Calculated results with some random noise added

When a Zn atom occupying an In lattice site adjacent to F at an interstitial site in bixbyite In2O3 is calculated with approximate HSE06 hybrid DFT (remark: Zn_In–F_i(+1) can rearrange into a lower defect; Zn_In–F_i can rearrange into a lower defect; the host may rearrange around Zn_In(+1); F_i can rearrange into a lower defect), the binding energy Eb (Zn(In)^{+} + F(i)^{0} ⇌ (Zn(In)-F(i))^{+}, positive = bound) is 0.19 eV.
We ran approximate HSE06 hybrid DFT on a Sn substitutional adjacent to a Sn substitutional in cubic C (Fd-3m) (remark: Sn_C–Sn_C(0) may not be converged; Sn_C–Sn_C(-2) may not be converged) and found that its transition level ε(0/2-) measured from the VBM is 4.28 eV.
We ran approximate HSE06 hybrid DFT on a B atom occupying a Ga lattice site adjacent to a Te atom occupying an As lattice site in cubic GaAs and found that its binding energy Eb (neutral pair from neutral constituents, positive = bound) is 0.43 eV.
We ran approximate HSE06 hybrid DFT on Mg on Ga's site next to a vacancy of Ga in wurtzite GaN (P63mc) (remark: the host may rearrange around Mg_Ga–v_Ga(+1); Mg_Ga–v_Ga can rearrange into a lower defect) and found that its binding energy Eb (Mg(Ga)^{0} + Va(Ga)^{+} ⇌ (Mg(Ga)-Va(Ga))^{+}, positive = bound) is 1.77 eV.
We ran approximate r2SCAN meta-GGA on Mg migration by the interstitial mechanism in Si (Fd-3m) (diamond-cubic, charge +2) and found that its migration barrier for 3D percolation is 1.36 eV.
We ran approximate r2SCAN meta-GGA on diffusion of interstitial Zr in corundum Al2O3 (R-3c) (net charge +4) (remark: 2 of the search's elastic bands or relaxations gave no result, which could hide a lower path) and found that its migration barrier for 3D percolation is 3.96 eV.
When a Be atom occupying a Ga lattice site adjacent to a C atom occupying an O lattice site in beta-Ga2O3 is calculated with approximate HSE06 hybrid DFT, the transition level ε(3+/+) measured from the VBM is 2.36 eV.
We ran approximate HSE06 hybrid DFT on a Ta atom occupying a Hf lattice site adjacent to an Y atom occupying a Zr lattice site in monoclinic HfZrO4 (Pc) (ordered alloy phase) (remark: some electrons of Ta_Hf–Y_Zr(-3) may be the host's own) and found that its transition level ε(-/3-) measured from the VBM is 5.37 eV.
We ran approximate HSE06 hybrid DFT on a Cl atom occupying a C lattice site adjacent to a P atom occupying a C lattice site in 4H-SiC (P63mc) and found that its transition level ε(3+/2+) measured from the VBM is 1.83 eV.
When a vacant O site adjacent to a vacant O site in cubic MgO (Fm-3m) is calculated with approximate HSE06 hybrid DFT, the binding energy Eb (Va(O)^{+} + Va(O)^{+} ⇌ (Va(O)-Va(O))^{2+}, positive = bound) is -0.35 eV.
We ran approximate HSE06 hybrid DFT on a Si atom occupying a B lattice site adjacent to a vacant N site in cubic BN (F-43m) (remark: v_N can rearrange into a lower defect) and found that its binding energy Eb (Si(B)^{0} + Va(N)^{-} ⇌ (Si(B)-Va(N))^{-}, positive = bound) is 5.98 eV.
We ran approximate HSE06 hybrid DFT on a W atom occupying a Mo lattice site adjacent to a vacant S site in 2H-MoS2 and found that its binding energy Eb (W(Mo)^{0} + Va(S)^{0} ⇌ (W(Mo)-Va(S))^{0}, positive = bound) is 0.13 eV.
When an Al atom occupying a Zn lattice site adjacent to a N atom occupying an O lattice site in monoclinic InGaZnO4 (P2/m) (ordered alloy phase) is calculated with approximate HSE06 hybrid DFT, the transition level ε(+/0) measured from the VBM is 0.82 eV.
We ran approximate HSE06 hybrid DFT on a Sc atom occupying a Hf lattice site adjacent to an Y atom occupying a Hf lattice site in ferroelectric orthorhombic HfO2 (remark: the host may rearrange around Sc_Hf–Y_Hf(0)) and found that its binding energy Eb (neutral pair from neutral constituents, positive = bound) is 0.55 eV.
We ran approximate HSE06 hybrid DFT on an Al atom occupying a Si lattice site adjacent to an As atom occupying a Si lattice site in quartz (SiO2) (P3221) and found that its binding energy Eb (Al(Si)^{-} + As(Si)^{+} ⇌ (Al(Si)-As(Si))^{0}, positive = bound) is 1.08 eV.
When a Mg atom occupying an Al lattice site adjacent to a Mg atom occupying an Al lattice site in wurtzite AlN (P63mc) is calculated with approximate HSE06 hybrid DFT, the transition level ε(0/-) measured from the VBM is 0.36 eV.
When an Y atom occupying a Ca lattice site adjacent to a vacant F site in alpha-CaF2 is calculated with approximate HSE06 hybrid DFT (remark: at or just beyond a band edge in HSE06), the transition level ε(-/2-) measured down from the CBM is -0.07 eV.
When a P atom occupying a Si lattice site adjacent to a Si antisite on the N site in β-Si3N4 (P63/m) is calculated with approximate HSE06 hybrid DFT (remark: P_Si–Si_N(0) can rearrange into a lower defect; P_Si–Si_N can rearrange into a lower defect), the binding energy Eb (P(Si)^{+} + Si(N)^{-} ⇌ (P(Si)-Si(N))^{0}, positive = bound) is 3.14 eV.
When a F atom occupying an O lattice site adjacent to a P atom occupying a Si lattice site in tetragonal HfSiO4 (I41/amd) is calculated with approximate HSE06 hybrid DFT, the binding energy Eb (F(O)^{+} + P(Si)^{+} ⇌ (F(O)-P(Si))^{2+}, positive = bound) is -1.41 eV.
When a Zn atom occupying a Sn lattice site adjacent to a vacant O site in cassiterite (SnO2) is calculated with approximate HSE06 hybrid DFT, the binding energy Eb (neutral pair from neutral constituents, positive = bound) is 5.92 eV.
When a B substitutional adjacent to F at an interstitial site in alpha-Ge is calculated with approximate HSE06 hybrid DFT, the binding energy Eb (B(Ge)^{-} + F(i)^{+} ⇌ (B(Ge)-F(i))^{0}, positive = bound) is 0.85 eV.
We ran approximate r2SCAN meta-GGA on diffusion of interstitial Ca in zinc-blende ZnSe (F-43m) (doubly positive) and found that its migration barrier for 3D percolation is 1.44 eV.
When Pt migration by the interstitial mechanism in La2O3 (P-3m1) (hexagonal, charge +2) is calculated with approximate r2SCAN meta-GGA, the energy barrier for migration within the (0 0 1) plane is 1.34 eV.
We ran approximate HSE06 hybrid DFT on a P atom occupying a Si lattice site adjacent to H at an interstitial site in sinoite (Si2N2O) (remark: some electrons of P_Si–H_i(-4) may be the host's own; P_Si–H_i(-4) may not be converged; the host may rearrange around P_Si–H_i(-4)) and found that its transition level ε(2-/4-) measured from the VBM is 6.39 eV.
We ran approximate HSE06 hybrid DFT on N on O's site next to Si on Y's site in cubic Y2O3 (Ia-3) (remark: N_O–Si_Y(+5) has rearranged away from the named sites; N_O–Si_Y(+5) may not be converged) and found that its transition level ε(5+/4+) measured from the VBM is 0.87 eV.
We ran approximate HSE06 hybrid DFT on a C atom occupying an O lattice site adjacent to a La atom occupying a Zr lattice site in monoclinic ZrO2 and found that its transition level ε(0/-) measured from the VBM is 2.98 eV.
When a F atom occupying a Te lattice site adjacent to a vacant Cd site in zinc-blende CdTe is calculated with approximate HSE06 hybrid DFT, the binding energy Eb (F(Te)^{+} + Va(Cd)^{2-} ⇌ (F(Te)-Va(Cd))^{-}, positive = bound) is 1.19 eV.
When Br migration by the interstitial mechanism in LiTaO3 (R3c) (rhombohedral, charge -1) is calculated with approximate r2SCAN meta-GGA (remark: In r2SCAN another form that isn't compact lies up to 0.5 eV below the one that the barrier counts from; The lowest form's or the saddle's largest moves, in the smaller cell and then in HSE06, add up to over 0.8 Å, so HSE06's value is less sure), the migration barrier for 3D percolation is 1.55 eV.
We ran approximate HSE06 hybrid DFT on an As atom occupying a Si lattice site adjacent to a P atom occupying a Ge lattice site in zinc-blende SiGe (F-43m) (ordered alloy phase) (remark: As_Si–P_Ge(+2) can rearrange into a lower defect; As_Si–P_Ge can rearrange into a lower defect) and found that its transition level ε(2+/+) measured down from the CBM is 1.08 eV.
When an O atom occupying a P lattice site adjacent to a S atom occupying a P lattice site in zinc-blende InP (F-43m) is calculated with approximate HSE06 hybrid DFT (remark: the host may rearrange around O_P–S_P(0)), the binding energy Eb (O(P)^{0} + S(P)^{+} + e⁻ ⇌ (O(P)-S(P))^{0}, positive = bound) is 0.55 eV.
When a vacant Ga site adjacent to H at an interstitial site in 3C-GaP is calculated with approximate HSE06 hybrid DFT, the transition level ε(0/-) measured down from the CBM is 1.61 eV.
When diffusion of interstitial Ti in zinc-blende ZnS (F-43m) (singly positive, unpaired electrons: 3) is calculated with approximate r2SCAN meta-GGA (remark: If the spin changes on the way, to 1 unpaired electrons, the barrier in r2SCAN could be as low as 1.22 eV; If the spin changes on the way, to 1 unpaired electrons, the barrier in HSE06 could be as low as 1.34 eV), the migration barrier for 3D percolation is 1.79 eV.